In place of calculations or measurements, all entries below give a machine-learned model's estimate of what the named method would yield. Some random noise has been added.

Applied to a layer of Co(0001) on a substrate of delafossite-type PtCoO2(01-12) with a sheet density of 1.3e15 S atoms per cm² sandwiched between them (remark: this method has passed no lab check, and failed one on pairs that react), ML-predicted r2SCAN+rVV10 gives the relaxed work of separation (impurity left on the energetically preferred surface) as 0.9 J/m².
As for one Na atom in place of a host Si atom in the first coordination shell of N occupying one Ge site in SiGe, ordered as zinc blende (the real alloy is random) (remark: all defects neutral), the binding energy with ML-predicted HSE06 comes out at 3.40 eV.
Turning to the Fe interstitial and the P_N substitutional defect on neighbouring sites in wurtzite GaN, the ML-predicted HSE06 association energy (energy released on pairing, with all species neutral) amounts to 1.3 eV.
What does ML-predicted r2SCAN+rVV10 give for the relaxed work of separation (impurity left on the energetically preferred surface) of Mo-ended cubic perovskite-type SrMoO3(001) covered first with P at a coverage of 2.43 ML and then with Sb(0001) (remark: this method has passed no lab check, and failed one on pairs that react)? 0.6 J/m2.
ML-predicted HSE06 | a single vanadium atom replacing Zn next to interstitial Ag in ZnTe (remark: all defects neutral) | defect-pair binding energy | about 0.52 eV
